Note: every value here is a machine-learned estimate of the named method's result; none was calculated or measured. Some random noise has been added.

Method: surrogate HSE06; property: binding energy (separated minus paired, all defects neutral); structure: an interstitial Sc atom with Zr occupying one Si site as its nearest neighbour in Si; value: about 1.07 eV.
The table lists the surrogate HSE06 capture energy (drop in energy on adding one neutral interstitial to the neutral cluster) for interstitial Pd added to the dopant-decorated vacancy B3V in germanium as about 2.85 eV.
If surrogate HSE06 is used for a defect pair in SiGe, ordered as zinc blende (the real alloy is random) with Ba at a site normally held by Si next to W on the Si sublattice, the resulting binding energy (neutral pair relative to its separate neutral parts, positive if bound) is 0.9 eV.
Within the surrogate HSE06 approximation, the neutral-pair binding energy for the nearest-neighbour pair of substitutional Ta on the Ge site and an extra Mn atom between lattice sites in germanium takes the value about 2.1 eV.
Entry for the Al2V complex in Ge with a single Ta interstitial attached: surrogate HSE06 trapping energy (energy released when the neutral cluster binds one more neutral interstitial) = about 2.2 eV.
For germanium with one Ba atom in place of a host Ge atom sitting right next to Mn at a site normally held by Ge, surrogate HSE06 gives the defect binding energy (pair and separate parts all uncharged, positive means bound) as about 1.44 eV.
Density functional theory with surrogate HSE06 puts the cluster binding energy (isolated neutral vacancy and dopants minus the neutral cluster) for the CBe2V complex in germanium at about 1.8 eV.
Entry for the complex formed when Co at an interstitial site joins the Al4V complex in silicon: surrogate HSE06 interstitial trapping energy (energy before capture minus energy after, neutral charge states throughout) = about 2.4 eV.
Going by surrogate HSE06, the pairwise binding energy for SiGe (F-43m) containing an extra vanadium atom between lattice sites and interstitial Ta as nearest neighbours (remark: all defects neutral) should be 1.1 eV.
